{"formula": "TiZnCs2O4", "sg": "I-4, #82", "xc": "ML-DFT (r2SCAN)", "electronic permittivity by r2SCAN": 3.44}
{"formula": "iron(110) contact to lithium hexafluorozirconate (10-11)", "xc": "ML-r2SCAN+rVV10 with HSE06 band edges", "remark": "this method failed a lab check", "electron barrier [eV]": 1.88}
{"formula": "amorphous 54.5ZrO2·25.1HfO2·15.7BaO·4.7Sc2O3", "xc": "ML-r2SCAN+rVV10", "remark": "a learned potential made the glass", "density [g/cm³]": 6.18}
{"formula": "amorphous Ag5Sb32Te21S42", "xc": "ML-DFT (r2SCAN)", "remark": "a learned potential made the glass", "static dielectric constant": 28.6}
{"formula": "PuHg2F4", "sg": "C2/m, #12", "xc": "ML-DFT (r2SCAN)", "predicted band gap [eV]": 0.00}
{"formula": "MnCuBi", "sg": "Pnma", "case": "(001) surface", "xc": "ML-DFT (r2SCAN)", "work function [eV]": 4.17}
{"formula": "monolayer GeSe on NiSi2(111)", "xc": "ML-r2SCAN+rVV10 with HSE06 band edges", "remark": "this method failed a lab check", "electron barrier [eV]": 1.02}
{"formula": "ScRh3(100) with a rubidium iodide (110) overlayer, coincidence cell 3", "xc": "ML-r2SCAN+rVV10", "remark": "this method failed a lab check", "work of separation [J/m²]": 0.98}